Estimated by a model fitted to DFT

Compound	Method	Remark	Work of separation [J/m2]
I4/mcm Cr5B3(001) on F-43m CuCl(110)	ML-r²SCAN+rVV10	this method failed a lab check: work of separation	2.49
hexagonal Er(10-11) on top of tetragonal ZrO2(101)	ML-r²SCAN+rVV10	this method failed a lab check: work of separation	2.34
I41md TaAs(001) on R-3c AlF3(10-14)	ML-r²SCAN+rVV10	this method failed a lab check: work of separation	0.36
tetragonal IrO2(100) on top of orthorhombic YBO3(100)	ML-r²SCAN+rVV10	this method failed a lab check: work of separation	1.59
cubic BP(100) on top of tetragonal ZnF2(110)	ML-r²SCAN+rVV10	-	1.23
Pm-3m LaPb3(100) on Pnma ScAlO3(100)	ML-r²SCAN+rVV10	this method failed a lab check: work of separation	1.42
tetragonal Cu2ZnSnS4(100) on top of cubic PrN(100)	ML-r²SCAN+rVV10	-	0.93
cubic NbRh3(110) on top of orthorhombic Pd3S(001)	ML-r²SCAN+rVV10	-	3.84
Pt(001) on ZrO2(100) (polar orthorhombic hafnia structure)	ML-r²SCAN+rVV10	this method failed a lab check: a work of adhesion's change between two substrates	1.47
TaN(10-10) (P-6m2) on top of tetragonal Ni3P(100)	ML-r²SCAN+rVV10	-	2.08
I4/mmm Ba2ZnN2(001) on P63/mmc LiO(10-12)	ML-r²SCAN+rVV10	-	1.31
Nb(110)/VC(110) stack	ML-r²SCAN+rVV10	this method has passed no lab check, and failed one on pairs that react	5.35
hexagonal NbSi2(10-10) on top of hexagonal Zn(10-10)	ML-r²SCAN+rVV10	-	2.52
cubic TaN(100) on top of cubic GaN(110)	ML-r²SCAN+rVV10	this method failed a lab check: work of separation	2.51
tetragonal TlInSe2(100) on top of cubic C(100)	ML-r²SCAN+rVV10	-	1.06
Sr(111)/CaO(110) stack	ML-r²SCAN+rVV10	this method failed a lab check: a work of adhesion's change between two substrates	1.1
P42/mnm IrO2(100) on P-3m1 Ag2F(01-11)	ML-r²SCAN+rVV10	-	1.7
orthorhombic Cu3Sn(001) on top of orthorhombic CaZrO3(010)	ML-r²SCAN+rVV10	this method failed a lab check: work of separation	0.83
monoclinic TaSb2(001) on top of orthorhombic BaAg2(011)	ML-r²SCAN+rVV10	-	1.37
orthorhombic NiSb2(101) on top of cubic KBr(100)	ML-r²SCAN+rVV10	this method failed a lab check: work of separation	0.28
tetragonal ThCl4(101) on top of cubic CdS(110)	ML-r²SCAN+rVV10	-	0.39
cubic HfIr3(111) on top of orthorhombic Cu3Sn(100)	ML-r²SCAN+rVV10	-	3.98
P63/mmc Ti3SiC2(10-12) on P63/mmc Ti2AlC(0001)	ML-r²SCAN+rVV10	-	4.29
P21/c MoO2(010) on Fm-3m Pt(111)	ML-r²SCAN+rVV10	-	1.94